# Learned estimates of DFT results for materials that may not exist (not first-principles results)

## Cs4Co5Hg2Bi2Cl24 in R-3m
ML-r2SCAN+U+rVV10 results
me*: 6.6 m0

## La–Sn–O glass (37.2 at.% La, 2.4 at.% Sn and 60.5 at.% O)
ML-DFT (r2SCAN) results
remark: a learned potential made the glass
static dielectric constant: 26.0

## Pm-3m NiAl(111) on Pbca ZnAs(100)
ML-r2SCAN+rVV10 with HSE06 band edges results
remark: this method failed a lab check
Schottky barrier height for electrons: 0.79 eV

## Sr0.5Pb0.5HfO3/Ba0.5Pb0.5TiO3 on LSAT(001)
an ML model of a dielectric-dependent hybrid + SOC results
remark: this method failed a lab check
Ev(Sr0.5Pb0.5HfO3) - Ev(Ba0.5Pb0.5TiO3): -0.09 eV

## (0001) Pd2GaSn3 surface in R-3m
an ML model of the study of adsorption in HSE06 (starting from r2SCAN's structures) results
energy of adsorption of OH from the Heyd–Scuseria–Ernzerhof (HSE06) functional: 0.38 eV

## GaAs0.75Sb0.25/Al0.875Ga0.125As0.875Sb0.125 heterojunction, pseudomorphic on GaAs(001)
ML-HSE06 + SOC results
remark: this method failed a lab check
Ev(GaAs0.75Sb0.25) - Ev(Al0.875Ga0.125As0.875Sb0.125): 0.63 eV

## film of cubic SrF2 (111) on cubic PbS (100)
ML-r2SCAN+rVV10 results
remark: this method failed a lab check
interfacial work of separation: 0.35 J/m2

## Ba0.5Sr0.5TiO3/YSc0.5In0.5O3 heterojunction, pseudomorphic on K0.5Ag0.5Ta0.25Sb0.75O3(001)
an ML model of a dielectric-dependent hybrid + SOC results
remark: this method failed a lab check
Ev(Ba0.5Sr0.5TiO3) - Ev(YSc0.5In0.5O3): 0.43 eV

## SrIr2O6 in P-31m, neutral O vacancy, O-rich
ML-DFT (r2SCAN) results
E_form: 2.98 eV

## La–Ba–O glass (30.9 at.% La, 11.4 at.% Ba and 57.7 at.% O)
ML-r2SCAN with HSE06's shift results
remark: a learned potential made the glass; this method failed a lab check
estimated Tauc gap: 4.50 eV

## trigonal Sc2C (0001)/SrAsS (001) [Pnma] stack
ML-r2SCAN+rVV10 with HSE06 band edges results
remark: this method failed a lab check
Schottky barrier height for electrons: 0.13 eV

## Mg15Bi2Te7Se11 in C2/c
ML-r2SCAN+rVV10 results
K0: 54 GPa

## Ba6AlB3O12 in C2/m
ML-hybrid DFT (HSE06) results
estimated electronic band gap: 5.40 eV

## BSb in P63mc, Sb on B's site
ML-hybrid DFT (HSE06) results
remark: further charges may be stable
transition level ε(1+/0) measured from the VBM: 0.79 eV

## Pa2BeSe5S in P-1
ML-DFT (r2SCAN) results
hole effective mass mh*: 0.83 m0

## Co in Fm-3m, dilute Sc solute
ML-DFT (r2SCAN) results
heat of solution with respect to the pure elemental solute: 0.09 eV

## BaNi8P4 in I4/m
ML-DFT (r2SCAN) results
bare plasma frequency ωpl: 2.83 eV

## FeGe53 in F-43m, migration of the Ge vacancy, path: the easiest
ML-r2SCAN on a learned potential's paths results
E_mig: 0.65 eV

## amorphous Hf32Te31Si22La15 oxide
ML-r2SCAN with HSE06's shift results
remark: a learned potential made the glass; this method failed a lab check
estimated Tauc gap: 4.19 eV

## (10-1) HfSc5S10 surface in P21/m
ML-DFT (LDA) results
WF: 6.04 eV

## YInTeO6 in P312
ML-r2SCANh results
remark: without LO-TO splitting
maximum zone-center phonon frequency (no LO-TO splitting): 716 cm-1

## film of orthorhombic CaSO4 (010) on body-centered cubic Mo (100)
ML-r2SCAN+rVV10 results
remark: this method failed a lab check
interfacial work of separation: 0.93 J/m2

## Ni3In2S2 shandite
ML-r2SCAN+rVV10 results
estimated electronic band gap: 0.00 eV

## Ru2Ga2Ge6Se3 in P-6m2
ML-hybrid DFT (HSE06) results
estimated electronic band gap: 0.57 eV

## SrSiO3 in Cmcm, neutral O vacancy, O-rich
ML-DFT (r2SCAN) results
E_form: 5.97 eV

## Pd3C2S8 in P-3m1, neutral S vacancy, S-rich
ML-r2SCAN+rVV10 results
E_form: 1.23 eV

## Ti–Mg–La–Si–O glass (21.9 at.% Ti, 10.4 at.% Mg, 2.2 at.% La, 2.6 at.% Si and 62.8 at.% O)
an ML model of a learned potential results
ρ: 4.15 g/cc

## Sr2N2Cl in C2/c
ML-r2SCAN+rVV10 results
enthalpy of formation: -1.43 eV/atom

## Si–B–Ge–O glass (26.3 at.% Si, 4.8 at.% B, 3.1 at.% Ge and 65.9 at.% O)
ML-DFT (r2SCAN) results
remark: a learned potential made the glass
static dielectric constant: 3.83

## CaMgAu in Pnma, Mg–Au exchange defect, charge: 0
ML-DFT (r2SCAN) results
formation energy of a close antisite pair: 1.26 eV

## Mg7Mn4CdCl20 in Cmcm
ML-hybrid DFT (HSE06) results
estimated electronic band gap: 4.43 eV

## Na2TiS3 in C2/m
ML-r2SCAN+rVV10 results
K0: 53 GPa